Q: What does ML-r2SCAN meta-GGA give for Hf2ZrTi2Ni2Sb4 (space group P21/m) (remark: without LO-TO splitting)?
A: The top zone-centre optical mode is 269 cm⁻¹.

Task: estimate the ML-r2SCAN meta-GGA result for monoclinic Na2YNpO6 (space group P21/c, #14) (remark: without LO-TO splitting).
Answer: top zone-centre optical mode 777 cm⁻¹

Task: estimate the ML-r²SCAN+rVV10 result for rhombohedral AgScTe2 (space group R-3m, #166) (remark: without LO-TO splitting).
Answer: top zone-centre optical mode 228 cm⁻¹

Task: estimate the ML-r2SCAN meta-GGA result for SrCu4Pt4Rh4 (space group Cmmm) (remark: without LO-TO splitting).
Answer: top zone-centre optical mode 277 cm⁻¹

Q: What does ML-PBE0 give for Mn2FeO3 (space group Ibam) (remark: without LO-TO splitting)?
A: The top zone-centre optical mode is 600 cm⁻¹.

Task: estimate the ML-r2SCAN meta-GGA result for hexagonal Ba2Ge5Si3O18 (space group P-6, #174) (remark: without LO-TO splitting).
Answer: top zone-centre optical mode 1080 cm⁻¹

Task: estimate the ML-r2SCAN meta-GGA result for Y8GaGe5 (space group Cm) (remark: without LO-TO splitting).
Answer: top zone-centre optical mode 213 cm⁻¹

Task: estimate the ML-r²SCAN+U result for hexagonal V6Ga2S5O30 (space group P-6m2, #187) (remark: without LO-TO splitting).
Answer: top zone-centre optical mode 1239 cm⁻¹

Task: estimate the ML-r²SCAN+U result for Cu2CoTa2O8 (space group C2/c) (remark: without LO-TO splitting).
Answer: top zone-centre optical mode 832 cm⁻¹

Task: estimate the ML-r2SCAN meta-GGA result for Rb4SrNp3O12 (space group Im-3m) (remark: without LO-TO splitting).
Answer: top zone-centre optical mode 730 cm⁻¹

Task: estimate the ML-r2SCAN meta-GGA result for tetragonal Ce2Sn2PdPt (space group P4mm, #99) (remark: without LO-TO splitting).
Answer: top zone-centre optical mode 172 cm⁻¹

Q: What does ML-r2SCAN meta-GGA give for trigonal Nb4Fe7Si (space group P-3m1, #164) (remark: without LO-TO splitting)?
A: The top zone-centre optical mode is 405 cm⁻¹.

Q: What does ML-r²SCAN+U give for monoclinic LiMn3Ag2Cl9 (space group C2/m, #12) (remark: without LO-TO splitting)?
A: The top zone-centre optical mode is 298 cm⁻¹.

Task: estimate the ML-HSEsol result for monoclinic BaSr2Al2As4 (space group C2/m, #12) (remark: without LO-TO splitting).
Answer: top zone-centre optical mode 384 cm⁻¹

Task: estimate the ML-r²SCANh result for cubic HgSc2O4 (space group Fd-3m, #227) (remark: without LO-TO splitting).
Answer: top zone-centre optical mode 639 cm⁻¹

Task: estimate the ML-r²SCAN+U result for HfVO4 (space group P2/c) (remark: without LO-TO splitting).
Answer: top zone-centre optical mode 800 cm⁻¹

Q: What does ML-r²SCAN0 give for triclinic Y2GeO4(CO3) (space group P-1, #2) (remark: without LO-TO splitting)?
A: The top zone-centre optical mode is 1487 cm⁻¹.

Q: What does ML-r²SCANh give for BaSe2O6 (space group Cmcm) (remark: without LO-TO splitting)?
A: The top zone-centre optical mode is 936 cm⁻¹.

Task: estimate the ML-r2SCAN meta-GGA result for orthorhombic Ca3MnN4 (space group Pnma, #62) (remark: without LO-TO splitting).
Answer: top zone-centre optical mode 866 cm⁻¹

Task: estimate the ML-r²SCAN+U result for Ni2In2O5 (space group Pmm2) (remark: without LO-TO splitting).
Answer: top zone-centre optical mode 632 cm⁻¹

Q: What does ML-r2SCAN meta-GGA give for TlLaSe2 (space group P63/mmc) (remark: without LO-TO splitting)?
A: The top zone-centre optical mode is 166 cm⁻¹.

Task: estimate the ML-r2SCAN meta-GGA result for trigonal SrNb2Al5ZnNi12 (space group P312, #149) (remark: without LO-TO splitting).
Answer: top zone-centre optical mode 367 cm⁻¹

Q: What does ML-r2SCAN meta-GGA give for monoclinic Ca5ZnO6 (space group C2/m, #12) (remark: without LO-TO splitting)?
A: The top zone-centre optical mode is 517 cm⁻¹.

Task: estimate the ML-r2SCAN meta-GGA result for cubic Dy3Au3Bi4 (space group I-43d, #220) (remark: without LO-TO splitting).
Answer: top zone-centre optical mode 147 cm⁻¹